Surrogate-model predictions

the Mg(10-11)/SrBi2O4(100) interface was studied in estimated r2SCAN+rVV10 (remark: this method failed a lab check: work of separation), where its separation work equals 0.43 J m-2.

Within estimated r2SCAN+rVV10, the SrTiO3(100)/AgCl(100) interface is found to have a separation work of 1.05 J m-2.